1. LiSrAs2 (P-43m): ML-r²SCAN B/G 2.02
2. Y3RhIr2Al2In (Amm2, No. 38): ML-r²SCAN B/G 3.27
3. SrLa2MnN4 (Cmcm, No. 63): ML-r²SCAN B/G 2.22
4. Zr3Ti14Zn3CoMo (P4/mmm, No. 123): ML-r²SCAN B/G 2.49
5. Y8Fe5C12 (C2/m, No. 12): ML-r²SCAN B/G 1.85
6. Ti2Sc2C (P-3m1, No. 164): ML-r²SCAN B/G 2.12
7. Y2FeGe3 (P63/mmc): ML-r²SCAN B/G 1.57
8. Cs2RaAlGeAsH2 (P212121): ML-r²SCAN B/G 1.62
9. Ru2V3Pt (R-3m, No. 166): ML-r²SCAN B/G 2.34
10. YAgSn2 (P4/mmm, No. 123): ML-r²SCAN B/G 2.86
11. Ba2SbTeSe5 (Cmc21, No. 36): ML-r²SCAN+rVV10 B/G 2.10
12. CaLaCoZn2 (Fm-3m, No. 225): ML-r²SCAN B/G 2.06